Machine-learning estimates, not calculations

According to ML-predicted HSE06, Fe at a Zn site next to a W atom occupying a Zn site in zinc-blende ZnTe (remark: shallow levels aren't counted) has a +2/+1 ionization level above the VBM of 0.5 eV. According to estimated HSE06, substitutional carbon on the hafnium sublattice beside barium at a hafnium site in m-HfO2 (remark: shallow levels aren't counted) has a thermodynamic +1/0 level above the valence band of 0.59 eV. At the ML-estimated HSE06 level, the first-neighbour pair formed by Pt at a site normally held by Si and N occupying one C site in 4H-SiC (remark: shallow levels aren't counted) shows a 0/-1 ionization level above the VBM of 1.88 eV. At the ML-HSE06 level, the 1NN complex of a vacancy left by a missing N atom with one Mn atom in place of a host Al atom in wurtzite AlN (remark: shallow levels aren't counted) shows a transition level above valence band (0/-1) of 4.34 eV. According to surrogate HSE06, Sr replacing a Ga atom beside Mg on the Ga site in wurtzite GaN (remark: shallow levels aren't counted) has a position of the -1/-2 level above the VBM of 1.38 eV. According to estimated HSE06, a single S atom replacing O paired with Ca substituting for Al at nearest-neighbour distance in α-Al2O3 (remark: shallow levels aren't counted) has a ε(0/-1) above the valence band maximum of 2.56 eV. According to estimated HSE06, the Ti_Si-Ti_Si complex in orthorhombic Si2N2O (remark: shallow levels aren't counted) has a ε(0/-1) − E_V of 4.2 eV. At the estimated HSE06 level, P on Si's site next to interstitial Si in diamond cubic Si in Fd-3m (remark: shallow levels aren't counted) shows a +1/0 level relative to the VBM of 0.44 eV. At the ML-predicted HSE06 level, a nearest-neighbor pair of a Be_Si substitution and arsenic at a silicon site in α-quartz SiO2 (remark: shallow levels aren't counted) shows a position of the +1/0 level above the VBM of 1.06 eV. According to estimated HSE06, N on the O sublattice and Na at an interstitial site on neighbouring sites in rutile TiO2 (remark: shallow levels aren't counted) has a position of the +7/+6 level above the VBM of 0.38 eV. At the estimated HSE06 level, As occupying one O site next to the Fe-on-Ga substitution in beta-Ga2O3 in C2/m (remark: shallow levels aren't counted) shows a +6/+5 thermodynamic level (from VBM) of 0.54 eV. According to ML-HSE06, Fe on Zr's site next to interstitial Co in monoclinic ZrO2 in P21/c (remark: shallow levels aren't counted) has a thermodynamic +4/+3 level above the valence band of 0.05 eV.